Approximate values from a learned model for real and hypothetical materials (not first-principles results)

1. Si-terminated V3Si(111) covered by CoAl(110): ML-r²SCAN+rVV10 (remark: this method failed a lab check) work of separation 3.67 J/m2
2. IrO2(100) covered by CoAl(110): ML-r²SCAN+rVV10 (remark: this method failed a lab check) work of separation 3.65 J/m2
3. Pt3Sn(111) on HfN(110) (rock salt structure): ML-r²SCAN+rVV10 (remark: this method failed a lab check) work of separation 3.67 J/m2
4. K-terminated KMgF3(001) covered by Ag(111): ML-r²SCAN+rVV10 (remark: this method failed a lab check) work of separation 0.30 J/m2
5. Ce(111) on IrO2(110) (rutile structure): ML-r²SCAN+rVV10 (remark: this method failed a lab check) work of separation 5.25 J/m2
6. MgF2(101) covered by CuAu(101): ML-r²SCAN+rVV10 (remark: this method failed a lab check) work of separation 0.48 J/m2
7. GaPO4(01−12) covered by Ta(110): ML-r²SCAN+rVV10 (remark: this method failed a lab check) work of separation 2.32 J/m2
8. Y(0001) on Mo2N(101) (anti-anatase structure): ML-r²SCAN+rVV10 (remark: this method failed a lab check) work of separation 3.65 J/m2
9. V(110) on B-ended ZrB2(0001) (aluminium diboride structure): ML-r²SCAN+rVV10 (remark: this method failed a lab check) work of separation 6.59 J/m2
10. NiSi2(110) covered by Pt(111): ML-r²SCAN+rVV10 (remark: this method failed a lab check) work of separation 4.20 J/m2
11. NbN(001) covered by Cu3Au(111): ML-r²SCAN+rVV10 (remark: this method failed a lab check) work of separation 2.05 J/m2
12. YAlO3(010) covered by In(101): ML-r²SCAN+rVV10 (remark: this method failed a lab check) work of separation 1.44 J/m2